Estimated by a model fitted to DFT

Calculations on the YVO4(100) (zircon type)/Ce(001) interface with ML-predicted r2SCAN+rVV10 (remark: this method failed a lab check: a work of adhesion's change between two substrates) yield a work of separation of 1.78 J/m².